Task: estimate the ML-r2SCAN+rVV10 result for a neutral vacant S site (Va_S) in RbLiHfS3 (Cmcm, orthorhombic) (S-rich).
Answer: formation energy 4.3 eV

Q: What does ML-r2SCAN+rVV10 give for a neutral N vacancy in C9H10Br3NO (P-1) (N-rich)?
A: The formation energy is 2.0 eV.